Surrogate-model predictions

{"compound": "zinc-blende GaAs", "space_group": "F-43m", "system": "Te on As's site next to interstitial vanadium (V, which isn't a vacancy)", "method": "ML-predicted DFT-HSE06", "binding energy Eb (Te_As^{+} + vanadium_i^{0} + e⁻ ⇌ (Te_As-vanadium_i)^{0}, positive = bound) [eV]": 0.23}